Estimates from a network trained on simulations:

boron in palladium at 400 K
functional: ML-r²SCAN
free energy of segregation to grain boundaries: -0.41 eV

palladium in gold at 600 K
functional: ML-r²SCAN
free energy of segregation to grain boundaries: -0.06 eV

lanthanum in ruthenium at 600 K
functional: ML-r²SCAN
free energy of segregation to grain boundaries: -1.61 eV

niobium in platinum at 750 K
functional: ML-r²SCAN
free energy of segregation to grain boundaries: -0.05 eV

zirconium in iridium at 800 K
functional: ML-r²SCAN
free energy of segregation to grain boundaries: -0.74 eV

selenium in rhodium at 550 K
functional: ML-r²SCAN
free energy of segregation to grain boundaries: -1.12 eV

sulfur in nickel at 650 K
functional: ML-r²SCAN
free energy of segregation to grain boundaries: -1.23 eV

lanthanum in aluminum at 850 K
functional: ML-r²SCAN
free energy of segregation to grain boundaries: -1.79 eV

potassium in silver at 850 K
functional: ML-r²SCAN
free energy of segregation to grain boundaries: -0.78 eV

B in Au at 700 K
functional: ML-r²SCAN
free energy of segregation to grain boundaries: -0.23 eV

oxygen in nickel at 550 K
functional: ML-r²SCAN
free energy of segregation to grain boundaries: -1.32 eV

sulfur in gold at 550 K
functional: ML-r²SCAN
free energy of segregation to grain boundaries: -0.68 eV

nickel in titanium at 600 K
functional: ML-r²SCAN
free energy of segregation to grain boundaries: -0.63 eV

sulfur in ruthenium at 550 K
functional: ML-r²SCAN
free energy of segregation to grain boundaries: -1.68 eV

yttrium in molybdenum at 650 K
functional: ML-r²SCAN
free energy of segregation to grain boundaries: -1.43 eV

osmium in platinum at 550 K
functional: ML-r²SCAN
free energy of segregation to grain boundaries: 0.01 eV